Estimated by a model fitted to DFT

wurtzite aluminum nitride, As$_{N}$–Si$_{Al}$ complex / ML-estimated HSE (remark: shallow levels aren't counted) / trap depth E$_{c}$ − E$_{t}$ (2+/3+): 5.53 eV
B4 zinc oxide, C$_{O}$–F$_{O}$ complex / estimated HSE (remark: shallow levels aren't counted) / trap depth E$_{c}$ − E$_{t}$ (0/+): 1 eV
HfZrO$_{4}$ (HZO) (Pc), Sc$_{Hf}$–Cr$_{i}$ complex, compositionally ordered alloy / ML-HSE (remark: shallow levels aren't counted) / trap depth E$_{c}$ − E$_{t}$ (0/+): 2.45 eV
rutile (titanium dioxide), Be$_{Ti}$–Mg$_{Ti}$ complex / surrogate HSE (remark: shallow levels aren't counted) / trap depth E$_{c}$ − E$_{t}$ (2-/0): 2.75 eV
monoclinic ZrO2 (P21/c), W on Zr's site next to interstitial Cr / ML-estimated HSE (remark: shallow levels aren't counted) / trap depth E$_{c}$ − E$_{t}$ (4+/5+): 3.81 eV
h-BN (P6_3/mmc), defect pair of a carbon dopant on a boron site and a copper dopant on a boron site / ML-predicted HSE (remark: shallow levels aren't counted) / trap depth E$_{c}$ − E$_{t}$ (0/+): 4.98 eV
bixbyite yttrium oxide, Zn$_{Y}$–H$_{i}$ complex / estimated HSE (remark: shallow levels aren't counted) / trap depth E$_{c}$ − E$_{t}$ (+/2+): 5.09 eV
wurtzite BeO (P63mc), Ta on Be's site next to Zn on Be's site / ML-predicted HSE (remark: shallow levels aren't counted) / trap depth E$_{c}$ − E$_{t}$ (0/+): 2.59 eV
cubic gallium antimonide, Ca$_{Ga}$–F$_{i}$ complex / ML-HSE (remark: shallow levels aren't counted) / trap depth E$_{c}$ − E$_{t}$ (2-/0): 0.44 eV
Si$_{2}$N$_{2}$O (disilicon dinitride oxide) (Cmc2$_{1}$), Cl$_{N}$–Ga$_{N}$ complex / ML-estimated HSE (remark: shallow levels aren't counted) / trap depth E$_{c}$ − E$_{t}$ (2-/-): 1.49 eV
cubic Sc2O3 (Ia-3), C on O's site next to interstitial F / ML-HSE (remark: shallow levels aren't counted) / trap depth E$_{c}$ − E$_{t}$ (0/+): 2.31 eV
Cu$_{2}$O (cuprous oxide) (Pn$\bar{3}$m), Ga$_{O}$–Na$_{i}$ complex / estimated HSE (remark: shallow levels aren't counted) / trap depth E$_{c}$ − E$_{t}$ (0/2+): 1.45 eV
zinc-blende SiGe, C$_{Si}$–O$_{Si}$ complex, compositionally ordered alloy / ML-predicted HSE (remark: shallow levels aren't counted) / trap depth E$_{c}$ − E$_{t}$ (-/0): 0.13 eV
alpha-quartz silica, Se$_{O}$–F$_{i}$ complex / ML-predicted HSE (remark: shallow levels aren't counted) / trap depth E$_{c}$ − E$_{t}$ (-/0): 4.34 eV
2H-tungsten disulfide (P6$_{3}$/mmc), I$_{S}$–Vac$_{W}$ complex / ML-predicted HSE (remark: shallow levels aren't counted) / trap depth E$_{c}$ − E$_{t}$ (-/0): 1.19 eV
C (Fd-3m), Ba on C's site next to interstitial Li / ML-estimated HSE (remark: shallow levels aren't counted) / trap depth E$_{c}$ − E$_{t}$ (0/+): 3.59 eV
rutile SnO2 (P42/mnm), vacancy of O next to interstitial Cr / ML-predicted HSE (remark: shallow levels aren't counted) / trap depth E$_{c}$ − E$_{t}$ (4+/5+): 1.96 eV
monoclinic hafnium oxide (P2$_{1}$/c), Be$_{Hf}$–Ti$_{Hf}$ complex / ML-estimated HSE (remark: shallow levels aren't counted) / trap depth E$_{c}$ − E$_{t}$ (2-/0): 4.24 eV
4H-silicon carbide, Mo$_{C}$–N$_{i}$ complex / ML-HSE (remark: shallow levels aren't counted) / trap depth E$_{c}$ − E$_{t}$ (-/0): 0.51 eV
wurtzite GaN (P63mc), Y on Ga's site next to interstitial N / ML-estimated HSE (remark: shallow levels aren't counted) / trap depth E$_{c}$ − E$_{t}$ (+/2+): 2.74 eV
alpha-alumina (R$\bar{3}$c), Fe$_{Al}$–Si$_{Al}$ complex / surrogate HSE (remark: shallow levels aren't counted) / trap depth E$_{c}$ − E$_{t}$ (+/2+): 7.42 eV
2H-tungsten diselenide, Sn$_{W}$–Zr$_{W}$ complex / estimated HSE (remark: shallow levels aren't counted) / trap depth E$_{c}$ − E$_{t}$ (-/0): 1.29 eV
HfSiO4 (I41/amd), Be on Si's site next to Sr on Si's site / surrogate HSE (remark: shallow levels aren't counted) / trap depth E$_{c}$ − E$_{t}$ (3-/2-): 4.3 eV
alpha-quartz germanium dioxide, Al$_{Ge}$–Sn$_{Ge}$ complex / ML-HSE (remark: shallow levels aren't counted) / trap depth E$_{c}$ − E$_{t}$ (-/0): 3.85 eV